Crystal & Symmetry & System & Functional & Remark & (0/+1) CTL above the VBM [eV] \\
\hline
ZnAlGaO4 & #63 & Ge substitutional on Al (Ge_Al) & ML-r²SCAN with HSE06 band edges & further charges may be stable & 4.07 \\
ZrSnS3 & #62 & Al substitutional on Sn (Al_Sn) & ML-hybrid DFT (HSE06) & further charges may be stable & 1.30 \\
scandium orthovanadate & #141 & native O interstitial (O_i) & ML-hybrid DFT (HSE06) & further charges may be stable & 1.13 \\
HgCd2SeS2 & #36 & As substitutional on S (As_S) & ML-hybrid DFT (HSE06) & further charges may be stable & 0.38 \\
monoclinic Bi2Te2O5(TeO3)2 & - & I substitutional on Te (I_Te) & ML-hybrid DFT (HSE06) & further charges may be stable & 2.30 \\
MgAl2As2 & R-3m & As on Al's site & ML-r²SCAN+rVV10 with HSE06 band edges & further charges may be stable & 0.18 \\
ZnCdGa2P2Se2 & #160 & Se antisite on the P site (Se_P) & ML-r²SCAN with HSE06 band edges & further charges may be stable & 1.72 \\
magnesium monoxide & #186 & Ni substitutional on Mg (Ni_Mg) & ML-DFT (r2SCAN) & further charges may be stable & 1.78 \\
Mn2WO4 & #15 & W antisite on the Mn site (W_Mn) & ML-DD-RSH-CAM & further charges may be stable & 1.64 \\
Ba2ZnBr6 & #139 & Se substitutional on Br (Se_Br) & ML-r²SCAN with HSE06 band edges & further charges may be stable & 1.28 \\
K2Y3BO4N2 & #166 & native N interstitial (N_i) & ML-r²SCAN with HSE06 band edges & further charges may be stable & 1.30 \\
Sr2Y2O5 & #12 & Zr substitutional on Y (Zr_Y) & ML-hybrid DFT (HSE06) & further charges may be stable & 4.83 \\
BiTaO4 & Pnna & Hf on Ta's site & ML-r²SCAN with HSE06 band edges & further charges may be stable & 0.56 \\
KNb(BO3)2 & #148 & vacancy on the O sublattice (V_O) & ML-DD-RSH-CAM & further charges may be stable & 5.39 \\
Ti3O3N2 & #8 & Mn substitutional on Ti (Mn_Ti) & ML-hybrid DFT (HSE06) & further charges may be stable & 0.75 \\
CaLaNaTe3 & P21/m & Ca on Na's site & ML-r²SCAN+rVV10 with HSE06 band edges & further charges may be stable & 1.65 \\